Surrogate-model predictions

We ran estimated r2SCAN+rVV10 on cubic Nb₃Au (110) covered by cubic Ir (100) and found that its work of separation (WoS) is 6.17 J m-2.
We ran estimated r2SCAN+rVV10 on tetragonal Ti₅Te₄ (110) covered by cubic Ta (110) and found that its work of separation (WoS) is 2.23 J m-2.
When cubic YPtSb (110) covered by cubic LuMg (110) is calculated with estimated r2SCAN+rVV10 (remark: this method failed a lab check: work of separation), the work of separation (WoS) is 2.36 J m-2.
When orthorhombic Cd₂GeAs₄ (100) covered by rhombohedral SnSb₂Te₄ (0001) is calculated with estimated r2SCAN+rVV10, the work of separation (WoS) is 0.39 J m-2.
We ran estimated r2SCAN+rVV10 on Pnma Ni2Si(001) on P63/mmc Pt2B(0001) and found that its work of separation (WoS) is 4 J m-2.
We ran estimated r2SCAN+rVV10 on trigonal SiO₂ (101̄1) covered by tetragonal W₅Si₃ (110) (remark: this method failed a lab check: work of separation) and found that its work of separation (WoS) is 2.69 J m-2.
When P63/mmc PtSn(10-10) on R-3m CdCN2(11-20) is calculated with estimated r2SCAN+rVV10 (remark: this method failed a lab check: work of separation), the work of separation (WoS) is 0.94 J m-2.
When Fm-3m Al(100) on Fd-3m SrPd2(100) is calculated with estimated r2SCAN+rVV10, the work of separation (WoS) is 3.16 J m-2.
When cubic HoTl (110) covered by tetragonal Pd₄Se (100) is calculated with estimated r2SCAN+rVV10, the work of separation (WoS) is 3.56 J m-2.
We ran estimated r2SCAN+rVV10 on cubic BaSe (100) covered by trigonal SrMg₂Bi₂ (101̄1) and found that its work of separation (WoS) is 0.73 J m-2.
We ran estimated r2SCAN+rVV10 on cubic NbN (100) covered by orthorhombic TaNi₃ (010) and found that its work of separation (WoS) is 4.32 J m-2.
We ran estimated r2SCAN+rVV10 on monoclinic Pb₂O₃ (101̄) covered by cubic Au (110) (remark: this method failed a lab check: work of separation) and found that its work of separation (WoS) is 1.16 J m-2.
We ran estimated r2SCAN+rVV10 on trigonal TiSe₂ (0001) covered by cubic V (110) and found that its work of separation (WoS) is 2.41 J m-2.
When orthorhombic SrY₂O₄ (100) covered by cubic AlSb (110) is calculated with estimated r2SCAN+rVV10, the work of separation (WoS) is 0.93 J m-2.
We ran estimated r2SCAN+rVV10 on hexagonal ScB₂ (101̄1) covered by tetragonal Hf₂Si (001) and found that its work of separation (WoS) is 4.13 J m-2.
We ran estimated r2SCAN+rVV10 on cubic Au (111) covered by tetragonal TiAl (101) and found that its work of separation (WoS) is 3.55 J m-2.
We ran estimated r2SCAN+rVV10 on Pm-3m LaCd(100) on P63/mmc MoS2(0001) (remark: this method failed a lab check: work of separation) and found that its work of separation (WoS) is 1.53 J m-2.
We ran estimated r2SCAN+rVV10 on P-6m2 NbN(10-10) on P-421c Pd4S(001) and found that its work of separation (WoS) is 1.97 J m-2.
We ran estimated r2SCAN+rVV10 on rhombohedral CuFeO₂ (011̄2) covered by cubic RuAl (100) (remark: this method failed a lab check: work of separation) and found that its work of separation (WoS) is 2.62 J m-2.
When Pnma HfSi(110) on Fd-3m ZrW2(110) is calculated with estimated r2SCAN+rVV10, the work of separation (WoS) is 4.78 J m-2.
We ran estimated r2SCAN+rVV10 on tetragonal ZnSnP₂ (101) covered by cubic SrF₂ (110) and found that its work of separation (WoS) is 0.54 J m-2.
When tetragonal LuPO₄ (100) covered by cubic HgF₂ (111) is calculated with estimated r2SCAN+rVV10, the work of separation (WoS) is 1.25 J m-2.
We ran estimated r2SCAN+rVV10 on trigonal SrMg₂As₂ (0001) covered by hexagonal BN (0001) and found that its work of separation (WoS) is 0.37 J m-2.
We ran estimated r2SCAN+rVV10 on cubic BaS (100) covered by trigonal PtSe₂ (0001) (remark: this method failed a lab check: work of separation) and found that its work of separation (WoS) is 0.45 J m-2.
When Zn (0001) on top of Pb-terminated PbTiO₃ (100) (tetragonal perovskite structure) is calculated with estimated r2SCAN+rVV10 (remark: this method failed a lab check: a work of adhesion's change between two substrates), the interfacial cleavage energy is 0.5 J m-2.
When GaSe (0001) (P6₃/mmc) covered by trigonal SrMg₂N₂ (0001) is calculated with estimated r2SCAN+rVV10, the work of separation (WoS) is 0.53 J m-2.
When orthorhombic Ca₂Sn (001) covered by hexagonal YCo₅ (101̄0) is calculated with estimated r2SCAN+rVV10 (remark: this method failed a lab check: work of separation), the work of separation (WoS) is 2.64 J m-2.
When trigonal BaMg₂Bi₂ (0001) covered by cubic Mg₃NF₃ (100) is calculated with estimated r2SCAN+rVV10, the work of separation (WoS) is 0.83 J m-2.
We ran estimated r2SCAN+rVV10 on tetragonal TmOI (001) covered by orthorhombic Ir₂Si (100) (remark: this method failed a lab check: work of separation) and found that its work of separation (WoS) is 0.91 J m-2.
When trigonal La₂O₃ (011̄1) covered by W (110) (Im3̄m) is calculated with estimated r2SCAN+rVV10 (remark: this method failed a lab check: work of separation), the work of separation (WoS) is 1.5 J m-2.
We ran estimated r2SCAN+rVV10 on Fm-3m Rh(111) on Pm-3m ScPt3(111) and found that its work of separation (WoS) is 4.22 J m-2.
When cubic InP (100) covered by tetragonal CaHI (001) is calculated with estimated r2SCAN+rVV10, the work of separation (WoS) is 0.34 J m-2.